The numbers that follow are not calculations or measurements: all are machine-learned estimates of what the specified method would give. Some random noise has been added.

As for Ba(110) on Ta2C(01-11) with oxygen at 2.12 monolayer coverage where the two meet (remark: this method has passed no lab check, and failed one on pairs that react), the work of separation with ML-predicted r²SCAN+rVV10 comes out at about 3.4 J m⁻².
With exchange and correlation described by ML-predicted DFT (r2SCAN), the segregation energy (energy change on moving the dopant from inside the semiconductor to its most stable interface site) for an interface between Tl and SiGe(110) containing an interstitial boron atom (remark: an idealized interface) is -1.6 eV.
In ML-predicted hybrid DFT (HSE06), the trap binding energy (last interstitial only, all species neutral, positive if trapped) associated with the complex formed when zinc at an interstitial site joins the vacancy-centred SeV cluster in diamond-cubic Ge (Fd-3m) is about 4.2 eV.
The short answer is that the ML-predicted DFT (r2SCAN) interfacial segregation energy for the NiGe/Si(001) interface with bismuth occupying one Si site (remark: an idealized interface) is -1.33 eV.
We consider the nearest-neighbour pair of a vacancy left by a missing W atom and chlorine occupying one S site in WS2 monolayer, for which the ML-predicted hybrid DFT (HSE06) neutral complex binding energy is 2.11 eV.
ML-predicted DFT (r2SCAN) | an extra copper atom between lattice sites at the interface of Y (hcp) on Si(110) (remark: an idealized interface) | dopant segregation energy | -1.7 eV
Property: impurity-modified work of separation; system: a film of Cd(0001) on B-terminated ScB2(11-21) with 3.6e14 magnesium atoms per square centimetre at the interface (remark: this method has passed no lab check, and failed one on pairs that react); ML-predicted r²SCAN+rVV10 value: 1.3 J m⁻².
